The following values are all machine-learning estimates of the named functional's results, rather than calculations or measurements. Some random noise has been added.

Question: For an interstitial W atom at the Si(001) face beneath a layer of ZrNi3 (remark: an idealized interface), what is the best-site segregation energy in surrogate r2SCAN? Answer: -2.23 eV.
Turning to one Cl atom in place of a host S atom paired with an interstitial H atom at nearest-neighbour distance in bulk 2H-MoS2, the surrogate HSE06 binding energy (energy released when two neutral defects form a neutral pair) amounts to about 0.5 eV.
With exchange and correlation described by surrogate r2SCAN+rVV10, the relaxed work of separation (impurity left on the energetically preferred surface) for TiN(001) on Mo-ended A15-type Mo3Si(110) with B at 1/2 monolayer coverage trapped beneath the film (remark: this method has passed no lab check, and failed one on pairs that react) is about 1.96 J/m2.
Surrogate r2SCAN | the Cu(001)/NbC(110) (rock salt structure) interface after the addition of Si at 2.6 atoms per nm² (remark: not checked against measurements) | relaxed work of separation (impurity left on the energetically preferred surface) | about 2.45 J/m²
Density functional theory with surrogate r2SCAN puts the relaxed work of separation (cost per unit area of detaching the film, with the impurity on the more favourable face) for Bi(0001) in contact with Ta-ended 211 MAX-type Ta2AlC(0001) across an interface containing 6.5 atoms of Cl per square nanometre (remark: not checked against measurements) at 0.1 J/m².
Q: What is the surrogate r2SCAN segregation energy (dopant energy at the best interface site minus that inside the semiconductor) for interstitial N at an interface site in the amorphous ErLaO3/Si(001) stack (remark: an idealized interface; a learned potential made the glass)? A: -2.23 eV.
System: a single B interstitial next to Mo at an interstitial site in SiC (P63mc); functional: surrogate HSE06; pair dissociation energy (energy needed to split the neutral pair into isolated neutral defects): about 1.4 eV.
Within the surrogate HSE06 approximation, the pair binding energy for a complex of the Mo interstitial and a vacancy left by a missing B atom at nearest-neighbour separation in bulk hexagonal BN (remark: all defects neutral) takes the value 8.17 eV.
